| Crystal | Symmetry | Case | Functional | Remark | Result |
|---|---|---|---|---|---|
| C$_{8}$H$_{22}$N$_{8}$CuO$_{10}$ | P$\bar{1}$ | - | ML-r2SCAN+rVV10 | - | electron effective mass m* 31 mₑ |
| BaMg10Al2 | Fmmm | - | ML-PBEsol + SOC | - | intrinsic resistivity at 300 K 20.8 micro-ohm cm |
| SrLa$_{2}$O$_{4}$(0001) surface | R$\bar{3}$m | - | ML-r2SCAN+rVV10 | - | ionization energy 5.06 eV |
| Ti4VNi3 | P4/mmm | - | ML-HSE06 | - | predicted band gap 0.00 eV |
| Cu3Au(111) on CaF2(111) (fluorite structure) | - | - | ML-r2SCAN+rVV10 with HSE06 band edges | - | Schottky barrier Φ$_{n}$ 4.10 eV |
| Pm-3m MgAu(110) on Cmc21 Si2N2O(010) | - | - | ML-r2SCAN+rVV10 with HSE06 band edges | this method failed a lab check | Schottky barrier Φ$_{n}$ 3.85 eV |
| AgGa | Pmmn | Ag and Ga on each other's sites, charge: 0 | ML-r2SCAN | - | formation energy of a pair of neighbouring anti-site defects 0.22 eV |
| Ba6CaNi2O9 | C2/c | - | ML-r2SCAN+U | without LO-TO splitting | highest-frequency Γ mode without LO–TO splitting 578 1/cm |
| Ge$_{30}$Si$_{11}$Sb$_{6}$S$_{42}$Se$_{11}$ glass | - | - | ML-r2SCAN+D3 | a learned potential made the glass | formation energy -0.28 eV/atom |
| Sr$_{2}$Al(201) surface | Pnma | - | ML-PBEsol | - | surface formation energy 0.54 J/m^2 |
| Tl$_{8}$GeCS$_{8}$ | Pm | - | ML-r2SCAN+rVV10 | - | shear modulus 8.3 GPa |
| Eu$_{4}$Hf$_{4}$ClO$_{12}$F$_{3}$ | Immm | 300 K | ML-r2SCAN | - | lattice contribution to thermal conductivity in the isotopically pure limit 2.97 W/(m K) |
| Mg$_{2}$AuInSe$_{4}$ | I$\bar{4}$2m | - | ML-r2SCAN+rVV10 | - | hole effective mass 1.12 mₑ |
| MgLa$_{2}$TiO$_{6}$(22$\bar{1}$) surface | P1 | from the bulk band edges | ML-r2SCAN | - | ionization energy 6.26 eV |
| Sc2Mg5Al | Amm2 | - | ML-r2SCAN | - | Drude plasma energy ħΩ_p 3.62 eV |
| amorphous Sb35Hf17Se48 | - | - | ML-r2SCAN with HSE06's shift | a learned potential made the glass; this method failed a lab check | predicted E$_{g}$ (Tauc) 1.16 eV |
| WO$_{3}$ (010)/Au (001) interface | - | - | ML-r2SCAN+rVV10 with HSE06 band edges | - | Schottky barrier Φ$_{n}$ 0.17 eV |
| BaSr2Ag9 | R-3m | - | ML-r2SCAN | - | E$_{form}$ -0.21 eV/atom |
| Ba2Ce4Mg4B6PtO22 | C2/m | - | ML-r2SCAN | - | electron effective mass m* 33 mₑ |
| glassy La$_{38}$Ta$_{27}$Bi$_{35}$ | - | - | ML-r2SCAN | a learned potential made the glass | formation energy -0.30 eV/atom |
| ScPO$_{4}$ (100)/AgMg (110) interface | - | - | ML-r2SCAN+rVV10 with HSE06 band edges | - | Schottky barrier Φ$_{n}$ 1.44 eV |
| Ge$_{20}$Ag$_{12}$Si$_{24}$Se$_{44}$ glass | - | - | ML-r2SCAN+rVV10 | a learned potential made the glass | formation energy -0.10 eV/atom |
| BeCdSn2As4 | I-4 | O on As's site, in the growth that favours it most | ML-r2SCAN+rVV10 with HSE06 band edges | further charges may be stable | defect formation energy with E$_{F}$ halfway between the VBM and CBM 3.32 eV |
| ZrMoC(001) surface | P4/nmm | - | ML-RPBE | - | O adsorption energy (RPBE) -0.09 eV |
| In$_{x}$Ga$_{1-x}$P (x = 0.75)/In$_{x}$Al$_{1-x}$As (x = 0.25) heterojunction, (110) orientation, at the in-plane lattice constant of InP | - | - | ML-HSE06 + SOC | this method failed a lab check | conduction band offset of the second layer with respect to the first layer 0.53 eV |
| Sr24Hf5TiO36 | P-3 | (2-1-11) surface | ML-r2SCAN | - | surface formation energy 0.93 J/m^2 |
| CsCl-type NdZn (110) on cubic InAs (100), fit 2 | - | - | ML-r2SCAN+rVV10 with HSE06 band edges | this method failed a lab check; 4f levels left out | Schottky barrier Φ$_{n}$ -0.35 eV |
| tetragonal ZnF$_{2}$ (110)/tetragonal Zr$_{3}$GeO$_{8}$ (101) interface | - | - | ML-r2SCAN+rVV10 with HSE06 band edges | - | valence band offset of the film with respect to the substrate -1.39 eV |
| NdLiSe$_{2}$ | P2$_{1}$/c | - | ML-r2SCAN | - | E$_{form}$ -1.90 eV/atom |
| Si$_{0.58}$Zr$_{0.32}$Sc$_{0.1}$O$_{1.37}$N$_{0.386}$ glass | - | - | ML-r2SCAN | a learned potential made the glass | formation energy -2.67 eV/atom |
| SrSnSe$_{3}$ | Pnma | Sn antisite on the Sr site, in the growth regime where the defect forms most readily | ML-r2SCAN+rVV10 with HSE06 band edges | further charges may be stable | defect formation energy with E$_{F}$ halfway between the VBM and CBM 0.35 eV |
| AuF2 | Pbca | (001) surface, from the bulk band edges | ML-HSE06 | - | ionization energy 8.41 eV |